Machine-learning estimates, not calculations

crystal; theory; remark; work of separation [J/m²]
TiAl(101) on WB(112) (α-MoB structure); ML-r2SCAN+rVV10; this method has passed no lab check, and failed one on pairs that react; 4.2
C2/m CoGe(001) on C2/m Al2O3(100); ML-r2SCAN+rVV10; this method failed a lab check: work of separation; 1
P63/mmc Cr2AlC(10-10) on Pm-3m KZnF3(110); ML-r2SCAN+rVV10; this method failed a lab check: work of separation; 0.5
P63/mmc Cr2AlC(0001) on Pm-3m VTc(110); ML-r2SCAN+rVV10; -; 6
Im-3m V(111) on P4/mmm PdHg(101); ML-r2SCAN+rVV10; -; 3.3
Fd-3m Pd13Te3(111) on Cmcm VB(010); ML-r2SCAN+rVV10; -; 4.5
Pm-3n Nb3Pt(110) on I4/mmm SrGa4(103); ML-r2SCAN+rVV10; -; 3.1
Immm K2PtS2(011) on P-3m1 Ge2As2Te5(0001); ML-r2SCAN+rVV10; -; 0.4
Pm-3m NdZn(110) on Fm-3m Ag(100); ML-r2SCAN+rVV10; -; 2.1
F-43m ScPtSb(110) on Pnma YScO3(100); ML-r2SCAN+rVV10; -; 1.3
R-3c InF3(01-12) on P63/mmc InGaO3(0001); ML-r2SCAN+rVV10; -; 1.4
P-6m2 WN(10-10) on Pnma SrZrO3(001); ML-r2SCAN+rVV10; this method failed a lab check: work of separation; 1.4
I4/mmm TiH2(112) on F-43m ScNiBi(110); ML-r2SCAN+rVV10; this method failed a lab check: work of separation; 2.2
P63mc MoN(11-20) on I4/mcm TiSb2(112); ML-r2SCAN+rVV10; -; 2.7
Fm-3m Al(100) on I23 Bi12GeO20(100); ML-r2SCAN+rVV10; this method failed a lab check: work of separation; 1.6
I41md NbP(101) on Fd-3m ZnAl2O4(111); ML-r2SCAN+rVV10; this method failed a lab check: work of separation; 1.9
P6/mmm YbSi2(10-11) on I4/mmm Mn2Au(103); ML-r2SCAN+rVV10; -; 2.2
Re(0001) on TiSi(001) (FeB structure); ML-r2SCAN+rVV10; this method has passed no lab check, and failed one on pairs that react; 4.2
CuPd(110) on YPO4(100) (zircon type); ML-r2SCAN+rVV10; this method failed a lab check: a work of adhesion's change between two substrates; 0.9
P-3m1 Ba5Nb4O15(0001) on Pbam Ca2SnO4(010); ML-r2SCAN+rVV10; -; 1
Fm-3m Co2FeAl(111) on Pm-3n Mo3Ga(111); ML-r2SCAN+rVV10; -; 5.6
Pm-3m Ti3AlN(100) on Fm-3m MgO(100); ML-r2SCAN+rVV10; this method failed a lab check: work of separation; 2.4
I-4 ZnGa2Se4(001) on F-43m GaP(100); ML-r2SCAN+rVV10; -; 1.6
Ti(0001) on Ga2O3(11−20) (corundum structure); ML-r2SCAN+rVV10; this method failed a lab check: a work of adhesion's change between two substrates; 4.8
Pm-3m YAg(110) on Fm-3m Cu(111); ML-r2SCAN+rVV10; -; 2.8
Pnma Pd3B(001) on P63/mmc Ti(0001); ML-r2SCAN+rVV10; -; 4.5
Pnnm FeAs2(010) on Pnma MoO3(100); ML-r2SCAN+rVV10; -; 0.4
TiAl(101) on PbWO4(001) (scheelite type); ML-r2SCAN+rVV10; this method failed a lab check: a work of adhesion's change between two substrates; 1.8
Al3Sc(111) on TiB(210) (FeB type); ML-r2SCAN+rVV10; this method has passed no lab check, and failed one on pairs that react; 3.4
P6322 Ni3N(0001) on I-42m Cu2ZnGeSe4(001); ML-r2SCAN+rVV10; this method failed a lab check: work of separation; 1.9
TiAl(101) on Sr-terminated SrMoO3(001) (cubic perovskite type); ML-r2SCAN+rVV10; this method has passed no lab check, and failed one on pairs that react; 1.3
P63mc ZnS(0001)A [4H polytype] on P-3m1 La2O3(0001); ML-r2SCAN+rVV10; -; 1.1